ML-r2SCAN+rVV10 shifted to the HSE06 gap predicts that C14H10AgN5O3S2 [P2/c] has an α at 589 nm (direct transitions only) of 0.0 per μm.
ML-r2SCAN shifted to the HSE06 gap gives ILaP2Pu [P21/m] an α at 589 nm (direct transitions only) of 21.0 per μm.
ML-r2SCAN+rVV10 shifted to the HSE06 gap gives BaCaCl6Sr [P-43m] an α at 589 nm (direct transitions only) of 0.0 per μm.
ML-r2SCAN+rVV10 shifted to the HSE06 gap gives Cu2S4SiZn [P21/m] an α at 589 nm (direct transitions only) of 0.0 per μm.
ML-r2SCAN+rVV10 shifted to the HSE06 gap predicts that Tl3NaTe2 [P21/c] has an α at 589 nm (direct transitions only) of 24.6 per μm.
ML-r2SCAN+U+rVV10 shifted to the HSE06 gap predicts that Co2Mn4O12Sr [C2] has an α at 589 nm (direct transitions only) of 0.0 per μm.
ML-r2SCAN shifted to the HSE06 gap predicts that CCd5O11Si2 [P21/c] has an α at 589 nm (direct transitions only) of 0.0 per μm.
ML-r2SCAN shifted to the HSE06 gap gives Cl2CuF8 [I422] an α at 589 nm (direct transitions only) of 0.0 per μm.
ML-r2SCAN+U shifted to the HSE06 gap predicts that CsHoNiO3 [Cmcm] has an α at 589 nm (direct transitions only) of 0.0 per μm.
ML-r2SCAN+U shifted to the HSE06 gap gives O22V9 [P21] an α at 589 nm (direct transitions only) of 1.9 per μm.
ML-r2SCAN shifted to the HSE06 gap gives LaCeH2Te2 [P-6m2] an α at 589 nm (direct transitions only) of 0.1 per μm.
ML-r2SCAN+rVV10 shifted to the HSE06 gap predicts that Br2CoGe28H28O6 [P-1] has an α at 589 nm (direct transitions only) of 0.4 per μm.